Estimates, from a fitted model

For each compound: ML-estimated energy gap [eV]; ML-estimated high-frequency dielectric constant; ML-estimated incompressibility [gigapascals]
AsPSe5 = 1.91 7.6 14.3
Ta2LiTe2As5 = 0.59 17 72
Na0.19K0.81AsSe2 = 1.92 5.9 16.9
In0.53Ga0.47Bi0.02As0.98 = 0.64 12 65
Li0.9Zn0.1Ge1.74Ga0.26N3 = 3.66 4.5 140
Li4.6Cr0.4TeO6 = 2.86 3.3 90
FeS0.7847O0.5453 = 0.88 8 63
K1.84Rb0.16SnAu2S4 = 2.74 5.1 17.0
K2SeGe2O6 = 4.29 2.8 40.6
Cu2ZnSn0.5Fe0.5Te4 [I-4] = 0.78 12 48.6
Ba0.75Sr2.25Dy2P4S16 = 3.18 5.0 37.0
Li3VSe4 [P-421c] = 1.63 4.9 17.2
Bi2S2.4Mo0.6O12 = 3.20 3.8 39.3
Li2CoSO5 = 3.97 2.7 66
GaYbSe3 = 1.67 6.8 43.3
Ag0.2Na0.8RhO2 = 1.51 6.5 129